Estimates, from a fitted model

# ML-estimated band gap E_g [electronvolts]; ML-estimated enthalpy of formation [eV/atom]; ML-estimated thermal conductivity [W/(m K)]
Na$_3$Ta$_3$(BO$_6$)$_2$: 4.28 -2.81 2.5
Ba2NbGaS6: 1.66 -1.63 0.72
Sr$_2$Sb$_2$S$_{2.5}$Se$_{0.5}$O$_2$: 1.98 -1.70 0.9
iron hafnium selenide FeHfSe$_3$: 0.70 -1.02 2.3
CsSnAs7S14: 1.97 -0.34 0.9
Al$_{0.3}$Sb$_{1.7}$Se$_3$: 1.04 -0.38 0.69
K$_3$Al$_6$ClO$_{10}$: 6.43 -3.11 3.1
cubic BaS$_{0.28}$Te$_{0.72}$ (F-43m): 3.13 -2.12 2.9
orthorhombic Cu$_{1.96}$Zn$_{0.99}$Ge$_{0.28}$Si$_{0.74}$S$_2$Se$_2$ (Pmn2$_1$): 2.26 -0.56 1.6
Cu3NbO3.88Se0.12 (P-43m): 1.92 -1.50 1.6
In2Ga2.91Al0.09N5: 2.13 -0.45 23
ZrV2MoO9: 1.81 -2.58 2.2
Cs4Ga1.8Mn0.2Se5: 2.47 -1.24 0.63
europium iron tin selenide EuFe$_2$SnSe$_4$: 0.85 -0.85 1.0
magnesium barium oxide Mg$_{0.96}$Ba$_{0.04}$O: 7.15 -3.09 14
samarium iron chromium oxide Sm$_3$Fe$_{0.25}$Cr$_{0.75}$O$_6$: 2.53 -3.41 2.2
CdSnAsSb: 0.11 -0.10 2.4
Bi0.41Sb1.59Se3: 0.95 -0.26 0.66
YAgS2: 2.59 -1.57 1.2
Na$_8$SiSb$_4$: 0.97 -0.47 1.1
Li2BF4: 9.16 -3.12 3.4
Bi$_2$Te$_{0.6}$S$_{2.4}$: 0.41 -0.28 0.8
zinc vanadium titanium oxide ZnV$_{1.9}$Ti$_{0.1}$O$_6$: 2.11 -2.27 3.2
rhombohedral GaSe$_{0.33}$Te$_{0.67}$ (R3m): 1.54 -0.63 6.1
lead copper sulfide PbCu$_2$S$_2$: 1.01 -0.36 0.65
indium iodide In$_{0.06}$I$_{0.94}$: 1.25 -0.15 0.59
Y4Mg3V6O24: 3.16 -3.01 3.5
Cu$_{1.77}$K$_{0.15}$O$_{0.9}$N$_{0.18}$: 1.84 -0.52 1.5
BiCuOS$_{0.62}$Se$_{0.38}$: 0.94 -0.76 0.8
Y0.4Dy0.6ZnPO: 1.94 -2.10 3.1
calcium lutetium oxide CaLuO$_3$: 4.63 -3.39 3.9
BaIn$_2$P$_{1.99}$As$_{0.01}$: 0.80 -0.73 2.7